ML estimates:

formula & space group & system & functional & remark & result \\
\hline
amorphous Ge22Se42Ba36 & - & - & ML-r2SCAN+rVV10 & a learned potential made the glass & material density 5.03 g/cm³ \\
Sb8 Se3 & R-3m & - & ML-rVV10 & - & ΔEf -0.10 eV atom⁻¹ \\
Cu2 Se2 Si1 (110) & Pmn2₁ & - & ML-DFT (r2SCAN) & - & specific surface energy 0.21 J/m^2 \\
strontium hafnate/silver tantalate heterojunction on Sr₀.₅Pb₀.₅SnO₃(001) & - & - & an ML model of a dielectric-dependent hybrid+SOC & this method failed a lab check & electron barrier from SrHfO₃ into AgTaO₃ -2.15 eV \\
Ga12 Gd2 Lu1 P1 S6 Se2 & P2₁ & at a temperature of 300 K & ML-DFT (r2SCAN) & - & monoisotopic lattice thermal conductivity 2.27 W m-1 K-1 \\
ordered Hg₀.₅Mg₀.₅Te (100) & P-4m2 & from the bulk band edges & ML-r2SCAN+rVV10 & - & ionization potential 5.60 eV \\
amorphous Si₀.₇₂Sc₀.₂₈O₁.₈₆ & - & - & ML-r2SCAN+rVV10 & a learned potential made the glass & formation energy relative to the pure elements -3.15 eV atom⁻¹ \\
C₁₈H₈CuF₄N₂O₄ & P-1 & - & ML-r2SCAN+rVV10 & - & bulk elastic modulus 17.7 GPa \\